Surrogate-model predictions for real and hypothetical materials (not simulated directly).

At the ML-r²SCAN level, a (010)-oriented orthorhombic Y$_2$ScRu surface (space group Imm2, No. 44) shows a surface energy of 1.0 J/m2.